A fitted model's guesses for materials that may not exist

Calculations on the V_Y^× defect in YTaC2 (Pnma, orthorhombic) (Y-rich regime) with ML-r2SCAN yield a formation energy of 5.86 eV.
Calculations on the V_Sr^× defect in Ba2Sr2TeSO2 (Pmc21, orthorhombic) (Sr-rich regime) with ML-r2SCAN yield a formation energy of 6.27 eV.
With ML-r2SCAN, we obtain for the V_Ru^× defect in CaRu2F2 (I4/mmm, tetragonal) (Ru-rich regime) a formation energy of 0.44 eV.
Calculations on the Vac_Mn^× defect in LiMnVO4 (Imma, orthorhombic) (Mn-rich regime) with ML-r2SCAN yield a formation energy of 3.47 eV.
With ML-r2SCAN, we obtain for the V_Hf^× defect in Gd6HfAl2O14 (P21, monoclinic) (Hf-rich regime) a formation energy of 15.56 eV.
With ML-r2SCAN, we obtain for a neutral N vacancy in LiZrNTe (P3m1) (N-rich) a formation energy of 3.57 eV.
With ML-r2SCAN, we obtain for the V_O^× defect in NaLaZr2O6 (Pmn21, orthorhombic) (O-rich regime) a formation energy of 6.84 eV.
Calculations on a neutral Ir vacancy in Ir3Ni5 (P4/mmm) (Ir-rich) with ML-r2SCAN yield a formation energy of 1.29 eV.
With ML-r2SCAN, we obtain for the V_O^× defect in Y6Ti4O17 (P2/c, monoclinic) (O-rich regime) a formation energy of 5.76 eV.
Calculations on a neutral Te vacancy in Hf2Te3 (R-3) (Te-rich) with ML-r2SCAN+rVV10 yield a formation energy of 3.78 eV.
With ML-r2SCAN, we obtain for the V_O^× defect in PtTi5O12 (F222, orthorhombic) (O-rich regime) a formation energy of 2.41 eV.
With ML-r2SCAN, we obtain for the V_K^× defect in K2ThTeO6 (P21, monoclinic) (K-rich regime) a formation energy of 4.89 eV.